Compound, Symmetry, Method, Formation energy [eV/atom]
NiRuCl6, #5, ML-r2SCAN+U, -0.85